1. NaInCeSe3 (Cmcm, orthorhombic), vacancy on the cerium sublattice: ML-r2SCAN with HSE06 band edges (remark: further charges may be stable) charge-state transition level (-/0) referenced to the VBM 0.47 eV
2. aragonite-type praseodymium orthoborate, magnesium-on-praseodymium substitution: ML-r2SCAN with HSE06 band edges (remark: further charges may be stable; 4f levels left out) charge-state transition level (-/0) referenced to the VBM 1.14 eV
3. CdZnS2 (P-4m2), N on S's site: ML-r2SCAN with HSE06 band edges (remark: further charges may be stable) charge-state transition level (-/0) referenced to the VBM 0.60 eV
4. praseodymium oxide bromide (PrOBr) (P4/nmm, tetragonal), bromine interstitial: ML-HSE06 (remark: further charges may be stable; 4f levels left out) charge-state transition level (-/0) referenced to the VBM 2.28 eV